# Neural-network predictions for known or invented materials

We ran ML-r²SCAN+rVV10 on GaSbS4 (space group P2/m) and found that its highest longitudinal phonon frequency at gamma is 375 cm-1.
We ran ML-r²SCAN+rVV10 on DyTeF (space group Pmmn, #59) and found that its highest longitudinal phonon frequency at gamma is 415 cm-1.